Within ML-HSE06 + SOC, Si0.625Ge0.375/Si0.78125Ge0.21875 on Ge(110) (remark: this method failed a lab check) is found to have an electron barrier from the first layer into the second of -0.10 eV.
Within ML-HSE06 + SOC, Al<sub>0.0625</sub>Ga<sub>0.9375</sub>As<sub>0.375</sub>P<sub>0.625</sub>/GaP (substrate: GaSb(001)) (remark: this method failed a lab check) is found to have an electron barrier from the first layer into the second of -0.09 eV.
GaAsSb (75% Sb)/GaAsSb (81.25% Sb) (substrate: GaAs(001)) was studied in ML-HSE06 + SOC (remark: this method failed a lab check), where its electron barrier from the first layer into the second equals 0.00 eV.
AlGaN (25% Al)/In<sub>0.125</sub>Al<sub>0.25</sub>Ga<sub>0.625</sub>N (substrate: GaN(0001)) was studied in ML-HSE06 + SOC (remark: this method failed a lab check), where its electron barrier from the first layer into the second equals -0.37 eV.
In<sub>0.25</sub>Al<sub>0.375</sub>Ga<sub>0.375</sub>Sb/GaAsSb (81.25% Sb) (substrate: GaSb(001)) was studied in ML-HSE06 + SOC (remark: this method failed a lab check), where its electron barrier from the first layer into the second equals -0.53 eV.
Within ML-HSE06 + SOC, AlGaP (18.75% Al)/GaAsP (12.5% P) (substrate: GaAs(001)) (remark: this method failed a lab check) is found to have an electron barrier from the first layer into the second of 0.08 eV.
HgCdSe (56.25% Hg)/ZnTe (substrate: CdSe(001)) was studied in ML-HSE06 + SOC (remark: this method failed a lab check), where its electron barrier from the first layer into the second equals 1.72 eV.
AlAsP (62.5% P)/InP (substrate: GaAs(001)) was studied in ML-HSE06 + SOC (remark: this method failed a lab check), where its electron barrier from the first layer into the second equals -0.02 eV.